## kesterite Ag2ZnSnTe4
ML-r2SCAN results
r2SCAN-calculated ε_inf: 11.3

## In8S9 (space group #148)
ML-r2SCAN results
r2SCAN-calculated ε_inf: 8.6

## CaAgCoF6 (space group P1)
ML-HSE06, on the structure from r2SCAN+U results
electronic dielectric constant: 2.62

## SrRbSb (space group #194)
ML-r2SCAN and r2SCAN+rVV10 results
electronic dielectric constant: 7.25

## AcTmTiO5 (space group #139)
ML-r2SCAN results
r2SCAN-calculated ε_inf: 4.43

## C12H16O2 (space group P-1)
ML-r2SCAN results
electronic dielectric constant: 2.67

## TaOBr (space group #59)
ML-HSE06 results
electronic dielectric constant: 5.58

## NaIrF5 (space group #15)
ML-r2SCAN results
electronic dielectric constant: 2.53

## SrHf2O5 (space group #63)
ML-r2SCAN results
electronic dielectric constant: 3.66

## NaCrF6 (space group P-1)
ML-HSE06 results
electronic dielectric constant: 2.39

## ZnGa2AgSnRhS8 (space group #74)
ML-r2SCAN and r2SCAN+rVV10 results
electronic dielectric constant: 8.2

## Rh11VO18 (space group #143)
ML-HSE06, on the structure from r2SCAN+U results
electronic dielectric constant: 8.7

## SnZnO2 (space group #122)
ML-r2SCAN results
r2SCAN-calculated ε_inf: 5.39

## GaVO4 (space group #78)
ML-r2SCAN+U results
electronic dielectric constant: 3.29

## Na3CuTa4O12 (space group #146)
ML-HSE06 results
electronic dielectric constant: 4.67

## SiAs2Se4 (space group Cm)
ML-HSE06 results
electronic dielectric constant: 16.3